Properties predicted by machine learning for real and hypothetical materials (not simulated directly):

compound	symmetry	case	theory	result
Ge1 La2 Pb4 Pd1(111)	No. 206	-	ML-RPBE	H adsorption energy (RPBE) 0.0 eV
Ca2 Pt1 Ra1(021)	No. 63	-	ML-RPBE	C adsorption energy (RPBE) 3.0 eV
Pt2 Ta1(001)	No. 63	-	ML-RPBE	O adsorption energy (RPBE) -0.6 eV
Nb2 Pt1 S7(31-2)	No. 12	-	ML-RPBE	S adsorption energy (RPBE) 0.6 eV
LaNi3Cu2	P6/mmm	(11-21) surface	ML-RPBE	S adsorption energy (RPBE) -2.4 eV
Cu2 Ga1 Zn1(011)	No. 59	-	an ML model of the study of adsorption in HSE06+D4 (starting from r²SCAN's structures)	nitrogen adsorption energy E_ads at the HSE06-D4 level 1.2 eV
S2 Sc3 Sn1(10-10)	No. 186	-	ML-RPBE	H adsorption energy (RPBE) -0.2 eV
N36 Zr35(0001)	No. 187	-	ML-r²SCAN	r²SCAN ΔE_ads(S) -1.4 eV
Ag1 Li3 Pd2(001)	No. 141	-	ML-RPBE	S adsorption energy (RPBE) -1.9 eV
Au2 Ir1 Sr8(111)	No. 12	-	ML-RPBE	N adsorption energy (RPBE) -0.5 eV
CuScAlO4	P2/c	(11-1) surface	ML-RPBE	ΔE_ads(CH3) at the RPBE level 0.3 eV
Ce1 Cu1 S4 Sr1(001)	No. 11	-	ML-RPBE	ΔE_ads(OH) at the RPBE level 0.5 eV